These calculated values have been blurred a little, so none is exact

Compound, Space group, System, Functional, Remark, Result
polar orthorhombic hafnium dioxide, -, "Ru_i migration, singly positive, unpaired electrons: 1", approximate hybrid DFT (HSE06), -, migration energy along [0 0 1] 3.1 eV
Y3Al5O12, Ia-3d, "Ga migration by the interstitial mechanism, garnet, charge +1", approximate DFT (r2SCAN), -, migration energy (Em) for three-dimensional transport 0.32 eV
monoclinic zirconium oxide, -, "V_O-mediated Cl_O diffusion, singly positive", approximate DFT (r2SCAN), At the highest saddle the closed shell isn't the lowest electronic state, Em in the (1 0 0) plane 3.06 eV
W (wolfram), -, V_W-mediated Au_W diffusion, approximate DFT (r2SCAN), -, migration energy (Em) for three-dimensional transport 1.91 eV
CdTe (cadmium(II) telluride), -, "Cl_i migration, singly negative", approximate DFT (r2SCAN), -, migration energy (Em) for three-dimensional transport 0.71 eV
MgO (magnesia), -, "Cr_i migration, triply positive, unpaired electrons: 3", approximate hybrid DFT (HSE06), "1 of the search's elastic bands or relaxations gave no result, which could hide a lower path; In r2SCAN a form with the displaced host atom further from the guest, or the host further rearranged, lies up to 0.8 eV below the lowest compact form", migration energy (Em) for three-dimensional transport 1.25 eV
Si, Fd-3m, "As migration by the vacancy mechanism, diamond-cubic, on Si's site, paired with a vacancy of Si, charge 0, unpaired electrons: 1", approximate DFT (r2SCAN), -, migration energy (Em) for three-dimensional transport 1.4 eV
fluorite-type nickel disilicide, -, H_i migration, approximate DFT (r2SCAN), "The final single points moved r2SCAN's barrier by +0.24 eV, so it depends on the k-points, or on which electronic state a run finds", migration energy (Em) for three-dimensional transport 0.24 eV
rutile titania, -, "Ru_i migration, net charge +4, unpaired electrons: 2", approximate DFT (r2SCAN), "r2SCAN's barrier changed by -0.53 eV from the smaller supercell to the larger, so it may not be converged in the cell's size", Em in the (0 0 1) plane 2 eV
GaAs (gallium(III) arsenide), -, "Cl_i migration, singly positive", approximate DFT (r2SCAN), -, migration energy (Em) for three-dimensional transport 1.21 eV
GaN (gallium(III) nitride), -, "V_Ga-mediated Be_Ga diffusion, net charge -4", approximate DFT (r2SCAN), "The guest and the vacancy have formal charges of one sign, so they may repel, and be kept together only by the definition", Em in the (0 0 1) plane 2.27 eV
InP (indium(III) phosphide), -, "V_In-mediated Be_In diffusion, net charge -4", approximate DFT (r2SCAN), "The guest and the vacancy have formal charges of one sign, so they may repel, and be kept together only by the definition", migration energy (Em) for three-dimensional transport 2.03 eV
AlAs (aluminium arsenide), -, "Li_i migration, singly positive", approximate DFT (r2SCAN), -, migration energy (Em) for three-dimensional transport 0.88 eV
ZrSiO4, I41/amd, "Mg migration by the interstitial mechanism, zircon-type, charge +2", approximate hybrid DFT (HSE06), -, migration energy along [0 0 1] 0.03 eV
GaSb (gallium(III) antimonide), -, "P_i migration, singly negative", approximate DFT (r2SCAN), "The final single points moved r2SCAN's barrier by +0.25 eV, so it depends on the k-points, or on which electronic state a run finds", migration energy (Em) for three-dimensional transport 0.59 eV
θ-aluminium oxide, -, "Hf_i migration, net charge +4", approximate DFT (r2SCAN), "The lowest form distorts the whole of the smaller supercell, so paths through it had only the larger one's lighter search; In r2SCAN a form with the displaced host atom further from the guest, or the host further rearranged, lies up to 0.3 eV below the lowest compact form", migration energy along [0 1 0] 1.99 eV
tetragonal strontium titanium oxide, -, "V_O-mediated F_O diffusion, triply positive", approximate DFT (r2SCAN), "The guest and the vacancy have formal charges of one sign, so they may repel, and be kept together only by the definition", migration energy (Em) for three-dimensional transport 0.17 eV
Y2O3, Ia-3, "Ca migration by the vacancy mechanism, bixbyite, on Y's site, paired with a vacancy of Y, charge -4", approximate DFT (r2SCAN), "The guest and the vacancy have formal charges of one sign, so they may repel, and be kept together only by the definition", migration energy (Em) for three-dimensional transport 2.47 eV
bulk 2H-molybdenum(IV) sulfide, -, "Be_i migration, doubly positive", approximate DFT (r2SCAN), -, Em in the (0 0 1) plane 0.77 eV
GeO2, P3121, "Si migration by the interstitial mechanism, α-quartz, charge 0", approximate DFT (r2SCAN), "r2SCAN's barrier changed by +0.45 eV from the smaller supercell to the larger, so it may not be converged in the cell's size; In r2SCAN a form with the displaced host atom further from the guest, or the host further rearranged, lies up to 0.1 eV below the lowest compact form; At the highest saddle the closed shell isn't the lowest electronic state", migration energy (Em) for three-dimensional transport 3.33 eV
ordered zinc blende Si0.5Ge0.5, -, "Zr_i migration, singly positive, unpaired electrons: 3", approximate DFT (r2SCAN), "If the spin changes on the way, to 1 unpaired electrons, the barrier in r2SCAN could be as low as 1.99 eV; If the spin changes on the way, to 1 unpaired electrons, the barrier in HSE06 could be as low as 2.05 eV", migration energy (Em) for three-dimensional transport 2.27 eV
WSe2, P63/mmc, "Cu migration by the interstitial mechanism, bulk 2H, charge +1", approximate DFT (r2SCAN), -, Em in the (0 0 1) plane 0.37 eV
Cu (copper), -, V_Cu-mediated Ni_Cu diffusion, approximate DFT (r2SCAN), -, migration energy (Em) for three-dimensional transport 1.19 eV
rhombohedral lithium metatantalate, -, "V_O-mediated C_O diffusion, net charge 0", approximate DFT (r2SCAN), "The lowest form's or the saddle's largest moves, in the smaller cell and then in HSE06, add up to over 0.8 Å, so HSE06's value is less sure", Em in the (0 0 1) plane 1.82 eV
BN, F-43m, "Mg migration by the interstitial mechanism, zinc-blende, charge +2", approximate DFT (r2SCAN), -, migration energy (Em) for three-dimensional transport 1.74 eV
ZnTe (zinc telluride), -, "V_Zn-mediated Ca_Zn diffusion, doubly negative", approximate hybrid DFT (HSE06), -, migration energy (Em) for three-dimensional transport 1.67 eV
orthorhombic yttrium trifluoride, -, "Mg_i migration, doubly positive", approximate DFT (r2SCAN), -, migration energy along [0 1 0] 1.89 eV
ZnO (zinc(II) oxide), -, "P_i migration, triply positive", approximate DFT (r2SCAN), "In r2SCAN a form with the displaced host atom further from the guest, or the host further rearranged, lies up to 0.3 eV below the lowest compact form; At the lowest form or the saddle a carrier is only weakly bound, and spreads over much of the supercell", Em in the (0 0 1) plane 1.37 eV
rutile stannic oxide, -, "Ti_i migration, triply positive, unpaired electrons: 1", approximate DFT (r2SCAN), "At the lowest form or the saddle a carrier is only weakly bound, and spreads over much of the supercell", migration energy along [0 0 1] 0.72 eV
hexagonal lanthanum(III) oxide, -, "Au_i migration, singly negative", approximate DFT (r2SCAN), "In r2SCAN a form with the displaced host atom further from the guest, or the host further rearranged, lies up to 0.2 eV below the lowest compact form", Em in the (0 0 1) plane 0.9 eV
rhombohedral yttrium oxide fluoride, -, "V_Y-mediated Sc_Y diffusion, triply negative", approximate DFT (r2SCAN), -, Em in the (0 0 1) plane 3.3 eV
ZnSe, F-43m, "H migration by the interstitial mechanism, zinc-blende, charge -1", approximate hybrid DFT (HSE06), -, migration energy (Em) for three-dimensional transport 1.25 eV